We used a machine-learned model to estimate what the named method would give for every value below; these are not calculations or measurements. Some random noise has been added.

In the case of the Zn(0001)/Ta2C(01-12) stack with 3.3 O atoms per square nanometre between the layers (remark: not checked against measurements), the relaxed work of adhesion from surrogate r2SCAN is about 1.45 J/m².
Result for substitutional S at the interface between Yb3Si5 and Ge(100) (remark: an idealized interface), surrogate r2SCAN level, minimum segregation energy (interface minus semiconductor interior, at the most favourable site): -2.62 eV.
For the best-site segregation energy (interface minus semiconductor interior) of substitutional Sb sitting between the YCu5 film and the Si(110) surface (remark: an idealized interface), surrogate r2SCAN yields about -1.35 eV.
For the complex formed when the Ta_i defect joins a monovacancy with four Al substituted in its first shell in α-germanium, surrogate HSE06 gives the interstitial binding energy (relative to the existing neutral cluster and a distant neutral interstitial, positive if bound) as 2.64 eV.
Within the surrogate r²SCAN+rVV10 approximation, the relaxed separation work for a layer of Al(001) on a substrate of VN(001) with 9.3 O atoms per square nanometre sandwiched between them (remark: this method has passed no lab check, and failed one on pairs that react) takes the value 1.0 J/m².
